Estimates for ideal, clean interfaces

Task: estimate the ML-estimated r2SCAN+rVV10 result for Ta2B (001)/Pd (111).
Answer: work of separation 5.35 J/m²

Task: estimate the ML-estimated r2SCAN+rVV10 result for Mo3Ge (100)/Ru (0001).
Answer: work of separation 4.45 J/m²